Values estimated by a neural network for real and hypothetical materials:

ML-r2SCAN run on Sr3In2P4 in C2/c, no. 15 finished: vibrational free energy at 600 K = -168 meV/atom
ML-r²SCAN+rVV10 run on HgNiTe2As4 in I-4, no. 82 finished: vibrational free energy at 600 K = -204 meV/atom
ML-r²SCAN+rVV10 run on RbFePuS3 in P2_1/m, no. 11 finished: vibrational free energy at 600 K = -173 meV/atom
ML-r²SCAN+rVV10 run on AlTe in P-6m2 finished: vibrational free energy at 600 K = -165 meV/atom
ML-r²SCAN+rVV10 run on ZnSnPAs in Cc finished: vibrational free energy at 600 K = -147 meV/atom
ML-r2SCAN run on CuFeGaSe4 in P4_122, no. 91 finished: vibrational free energy at 600 K = -168 meV/atom
ML-r²SCAN+U run on CrAlAsO6 in P4_2nm, no. 102 finished: vibrational free energy at 600 K = 11 meV/atom
ML-r2SCAN run on MgAlRhO4 in Imma, no. 74 finished: vibrational free energy at 600 K = 1 meV/atom
ML-r2SCAN run on TiTl3Bi3O11 in P-1 finished: vibrational free energy at 600 K = -109 meV/atom
ML-r2SCAN run on Ca4V3PCl4O12 in Pnma, no. 62 finished: vibrational free energy at 600 K = -58 meV/atom
ML-r²SCAN+rVV10 run on Ca2Sr2Zn2O in I4/mmm, no. 139 finished: vibrational free energy at 600 K = -187 meV/atom
ML-r²SCAN+rVV10 run on Ba2CaSe3 in Immm finished: vibrational free energy at 600 K = -213 meV/atom
ML-r2SCAN run on Sn2GeB6O12 in Pcca, no. 54 finished: vibrational free energy at 600 K = 15 meV/atom
ML-r²SCAN+U run on TlFe3Sb2O10 in Cm, no. 8 finished: vibrational free energy at 600 K = -57 meV/atom
ML-r2SCAN run on RaMg3(CO3)4 in R32, no. 155 finished: vibrational free energy at 600 K = 11 meV/atom
ML-r2SCAN run on Ba4O3Br2 in C2/m, no. 12 finished: vibrational free energy at 600 K = -193 meV/atom
ML-r2SCAN run on Ti(SO4)(OH)2 in Pnma finished: vibrational free energy at 600 K = 51 meV/atom
ML-r2SCAN run on Bi4Ta6O19 in I23, no. 197 finished: vibrational free energy at 600 K = -79 meV/atom
ML-r²SCAN+rVV10 run on K4CuAgSb2 in C2/m, no. 12 finished: vibrational free energy at 600 K = -240 meV/atom
ML-r2SCAN run on Mg8B5N10Br in Imma finished: vibrational free energy at 600 K = 3 meV/atom
ML-r2SCAN run on LiAlSe4O10 in C2/m finished: vibrational free energy at 600 K = -42 meV/atom
ML-r²SCAN+U run on Ni2GeF8 in C2/m, no. 12 finished: vibrational free energy at 600 K = -63 meV/atom
ML-r2SCAN run on Sr3PF3 in Pm-3m, no. 221 finished: vibrational free energy at 600 K = -147 meV/atom
ML-r2SCAN run on CuF3 in Pnma finished: vibrational free energy at 600 K = -66 meV/atom